Neural-network predictions for real and hypothetical materials (not calculations):

At the ML-r2SCAN meta-GGA level, Rh with Mo in solid solution (700 K) shows a ΔG_seg (bulk → GB) of -0.16 eV.

According to ML-r²SCAN+rVV10, LaVO4 in I41/a has a hole effective mass m_p* of 3.20 m₀.

According to ML-r2SCAN meta-GGA, the (100) surface of Si11As4 in I-43m (from the bulk band edges) has an ionisation energy of 5.17 eV.

According to ML-r²SCAN+rVV10 with HSE06 band edges, F-43m YPtSb(110) on F-43m AlSb(110), fit 2 has a VBO (YPtSb − AlSb) of 1.03 eV.